Approximate values from a learned model for real and hypothetical materials (not first-principles results):

ML-r2SCAN+rVV10 run on ML InSe in contact with graphite finished: W_ad (unrelaxed) = 0.26 J m⁻²
ML-r2SCAN+rVV10 run on amorphous Hf0.9Lu0.1ON0.64 (remark: a learned potential made the glass) finished: formation energy = -2.93 eV per atom
ML-r2SCAN+rVV10 run on Li2CaLa2Ta2SiO12 (I41/acd), (110) surface finished: VBM depth below vacuum = 5.54 eV
an ML model of a learned potential run on amorphous S61La39 oxide finished: density (d) = 4.12 g/cm^3
ML-r²SCAN run on Al4Co7Ni36Ir (R3) finished: Drude plasma energy ħΩ_p = 3.69 eV
ML-r2SCAN+rVV10 run on Na9RhSi6O18 (R3) finished: rigidity modulus = 45.5 GPa
ML-r²SCAN run on amorphous Zr59Mo20N14B7 (remark: a learned potential made the glass) finished: formation energy = -0.40 eV per atom
ML-RPBE run on Mg4Te3S (P-4m2), (114) slab finished: DFT-RPBE OOH adsorption energy = 3.58 eV
ML-r2SCAN with HSE06 band edges run on Pd3Sn/InAlAs2(001) interface (remark: this method failed a lab check) finished: electron Schottky barrier = 0.62 eV
ML-r2SCAN+rVV10 run on Sc2Cu4BiO5 (P4/mmm), (221) surface finished: vacuum work function = 4.18 eV
an ML model of a dielectric-dependent hybrid+SOC run on KxAg1−xNbO3 (x = 0.5)/CaSnxTi1−xO3 (x = 0.25) heterojunction on LaAlO3(001) (remark: this method failed a lab check) finished: valence-band offset (K0.5Ag0.5NbO3 minus CaSn0.25Ti0.75O3) = 0.95 eV
ML-HSE06 run on K4CaCr3F12 (R-3) finished: estimated energy band gap = 3.71 eV
ML-r²SCAN run on AgGa3As2Te2 (I-42d) finished: ε_elec from r2SCAN = 11.9
ML-r²SCAN run on CsGa2 (Imma) finished: rigidity modulus = 11.7 GPa
ML-r²SCAN run on Na3SrMnN3 (R-3), (0001) slab, from the bulk band edges finished: VBM depth below vacuum = 2.34 eV
ML-r2SCAN+rVV10 run on Zn2Be7S8 (P-4m2), (112) slab finished: VBM depth below vacuum = 5.54 eV
ML-PBEsol run on Ti4CP3 (P63/mmc), (20-21) surface finished: vacuum work function = 4.27 eV
ML-r2SCAN with HSE06 band edges run on Ba3(AsO4)2 (barium arsenate) (P2_1/c), Ag_{O} defect, in the growth that favours it most (remark: further charges may be stable) finished: midgap formation energy = 1.91 eV
ML-r2SCAN+rVV10 run on Hf6Pd7Zn16 (Fm-3m), (100) slab finished: vacuum work function = 4.21 eV
ML-r2SCAN+rVV10 run on amorphous Hf47Mo38Si15 oxide (remark: a learned potential made the glass) finished: mass per unit volume = 6.22 g/cm^3
ML-r²SCAN run on amorphous Si67La16Y11Mg6 oxide (remark: a learned potential made the glass) finished: estimated bandgap with tail states = 4.54 eV
ML-r2SCAN+rVV10 with HSE06 band edges run on Sb(0001) on LaGaO3(120) (orthorhombic perovskite structure) finished: electron Schottky barrier = 2.41 eV
an ML model of the study of adsorption in HSE06+D4 (starting from r2SCAN's structures) run on TmGaO3 (P6_3cm), (11-20) slab finished: ΔE_ads of F (HSE06-D4) = 1.19 eV
ML-r2SCAN+rVV10 run on RbKBa4O5 (P2/m) finished: estimated energy band gap = 2.01 eV
ML-r2SCAN+rVV10 run on Mg2ZnP2 (Ibam), (110) surface, from the bulk band edges finished: VBM depth below vacuum = 3.91 eV
ML-r²SCAN run on AsBi (Fm-3m), (100) slab finished: vacuum work function = 4.16 eV
ML-r²SCAN run on Sc16VNi7Sb8O48 (P1) finished: ε_elec from r2SCAN = 4.95
ML-r²SCAN run on Pd3SnO6 (Cmmm) finished: estimated energy band gap = 0.00 eV
ML-HSE06 with spin-orbit coupling run on Cs8NbV3Ag4Se8S8 (P1) finished: estimated energy band gap = 1.89 eV
ML-r²SCAN run on MgZrIn2 (I4/mmm), neutral Mg vacancy, Mg-rich finished: formation enthalpy = 1.13 eV
ML-HSE06 run on Ba3BN3 (Cmcm) finished: estimated energy band gap = 1.58 eV
ML-r²SCAN run on Li2MgGeSe4 (I-42m) finished: Tr(κ_L)/3 of the isotopically pure material at 300 K (BTE, r2SCAN functional) = 7.4 W/m·K